Predictions of a model fitted to DFT for materials that may not exist (not first-principles results):

Crystal	Symmetry	System	Functional	Result
PrPdGa3	I-4m2	neutral Pr vacancy, Pr-rich	ML-r2SCAN	unrelaxed formation energy 4.60 eV
P31c Si$_{3}$N$_{4}$(10$\bar{1}$0)/Pbcn MgNb$_{2}$O$_{6}$(110), coincidence cell 2	-	-	ML-r2SCAN+rVV10	shortest distance across 1.65 Å